These calculated values have been blurred a little, so none is exact

Crystal & System & Method & Remark & Migration barrier (in all three dimensions) [eV] \\
\hline
Al2O3 & interstitial C atom, q = +4, corundum & approximate HSE06 & r2SCAN's barrier changed by +0.65 eV from the smaller supercell to the larger, so it may not be converged in the cell's size & 3.8 \\